Machine-learning estimates, not calculations

ML-predicted r2SCAN+rVV10 predicts that Ru2B3(10-12) grown on SnO2(101) (remark: this method failed a lab check: work of separation) has a work of separation W_sep of 2.67 J/m2.
ML-predicted r2SCAN+rVV10 predicts that I-42m Cu2CdSiTe4(001) on Fm-3m NaBr(100) has a work of separation W_sep of 0.33 J/m2.
ML-predicted r2SCAN+rVV10 predicts that Pna21 BeSiN2(100) on P4/mbm RbAlF4(111) has a work of separation W_sep of 1.1 J/m2.
ML-predicted r2SCAN+rVV10 gives BaZnO2(01-12) grown on SiC(100) [F-43m] a work of separation W_sep of 3.53 J/m2.